Neural-network predictions (not calculations):

When AsCoPYb (R3m) is calculated with ML-r²SCAN, the formation energy is -0.81 eV/atom.
We ran ML-r²SCAN+rVV10 on the (010) surface of Bi12Sb12C13 (Pbcm) and found that its work function is 4.20 eV.